* ZrTi2Sn3Ir6O18 (P422), antisite Zr on the Sn sublattice, under the most favorable growth conditions for the defect: ML-r2SCAN with HSE06 band edges (remark: further charges may be stable) formation energy with Fermi level in mid gap 0.88 eV
* Mg (P63/mmc), dilute-limit Se incorporation: ML-r²SCAN heat of solution from its element -0.83 eV
* a-SiBON (23.5 at.% Si, 17.7 at.% B, 29.4 at.% O and 29.4 at.% N): ML-r²SCAN (remark: a learned potential made the glass) static dielectric constant 5.20
* LiMgInTeO6 (Pna21), (320) surface, from the bulk band edges: ML-HSE06 ionization energy 8.35 eV
* amorphous silicon strontium oxide (Si0.63Sr0.37O1.63): an ML model of a learned potential density 3.18 g/cm³
* Ti3PdTe6 (R-3): ML-r²SCAN bulk modulus 49.6 GPa
* Mg4Au2Ge (R-3m), neutral Au vacancy, at the Au-rich extreme: ML-r²SCAN formation energy 1.49 eV
* Ba3Gd2Ta5N5O11(1-10) (P-1): ML-r²SCAN ionization energy 4.52 eV
* Th10V3ZnC8 (P21): ML-r²SCAN formation energy -0.37 eV/atom
* Bi2Mg4O9 (P-3c1), Li-for-Mg substitution: ML-HSE06 (remark: further charges may be stable) transition level above valence band (0/-1) 0.91 eV
* PtAlNbO6 (P312): ML-r²SCAN electronic permittivity 6.36
* MnSeS (P-62m): ML-HSE06 predicted band gap 0.05 eV